| formula | space group | case | theory | remark | result |
|---|---|---|---|---|---|
| interface of Ba$_{0.5}$Sr$_{0.5}$Sn$_{0.25}$Ge$_{0.75}$O$_{3}$ with KNbO$_{3}$, coherently strained to (001)-oriented SrTiO$_{3}$ | - | - | an ML model of a dielectric-dependent hybrid + spin-orbit coupling | this method failed a lab check | electron barrier from the first layer into the second 0.69 eV |
| rhombohedral SmZnPO | #166 | - | ML-DD-r2SCANH | 4f levels left out | predicted band gap 2.13 eV |
| crystalline Ti$_{3}$MoN$_{4}$ in contact with Al$_{2}$O$_{3}$ | - | - | ML-DFT (r2SCAN) | a learned potential made the glass | unrelaxed work of separation 1.28 J/m² |
| AuIn$_{2}$(111)/ML ZrSe$_{3}$ | - | - | ML-r2SCAN+rVV10 | - | unrelaxed work of separation 0.88 J/m² |
| Ac2CuRuCl8F5 | P-1 | Cu and Ru on each other's sites, charge: 0 | ML-r2SCAN+rVV10 | - | energy to exchange two nearby atoms 1.13 eV |
| monoclinic Al$_{3}$Te$_{2}$Rh$_{2}$W | #5 | - | ML-DFT (r2SCAN) | - | predicted band gap 0.00 eV |
| orthorhombic La$_{2}$PuS$_{5}$ | #62 | - | ML-DFT (r2SCAN) | - | static dielectric constant 21.3 |
| cubic Na$_{6}$SnCl$_{8}$ | #225 | - | ML-r2SCAN+rVV10 | - | hole mass 2.95 m_e |